Surrogate-model predictions

When the B_Si-O_i pair in α-quartz SiO2 is calculated with surrogate HSE06, the charge-conserving binding energy for B_Si(0) + O_i(0) → B_Si–O_i(0) is 1.99 eV.
When the +2 state of W(i) in rutile SnO2 is calculated with ML-predicted HSE06, the migration barrier is 1.45 eV.
When the Ag_Si substitutional defect as a nearest neighbour of substitutional Te on the N site in Si2N2O (space group Cmc21) is calculated with estimated HSE06, the binding energy associated with Ag_Si(-3) + Te_N(+1) → Ag_Si–Te_N(-2) is 3.07 eV.
We ran ML-HSE06 on P at a site normally held by Ge paired with a single Co interstitial at nearest-neighbour distance in zinc-blende SiGe (space group F-43m) (an ordered alloy) (remark: shallow levels aren't counted) and found that its +2/+1 ionization level above the VBM is 0.57 eV.